Wherever a method is named below, the value is a machine-learned estimate of what it would give, not a calculation or measurement. Some random noise has been added.

ML-predicted r2SCAN interface segregation energy for an interstitial lithium atom at the interface that SiGe(001) forms with a-Y2O3 (remark: an idealized interface; a learned potential made the glass): about -1.1 eV.
Here the relaxed work of separation (impurity left on the energetically preferred surface) for Pt-terminated PtCoO2(0001) (delafossite structure) coated with Ir(111), with 1/4 ML of boron at the boundary (remark: not checked against measurements) is given by ML-predicted r2SCAN as about 4.6 J/m^2.
For reference, the ML-predicted HSE06 binding energy E_b (neutral defects, energy released on pairing) for the complex formed by the F interstitial and a Sn atom occupying a Si lattice site (F_i–Sn_Si) in zinc-blende Si0.5Ge0.5 (F-43m, long-range-ordered alloy) is 0.67 eV.
ML-predicted HSE06 predicts the binding energy (positive if they attract) (between neutral defects) for a defect pair of a silver interstitial and a molybdenum substitutional on hafnium in m-HfO2 to be about 3.85 eV.
For reference, the ML-predicted r2SCAN bulk-to-interface segregation energy for the Ni3Ge/Ge(001) interface with aluminum on the Ge sublattice (remark: an idealized interface) is about -0.76 eV.
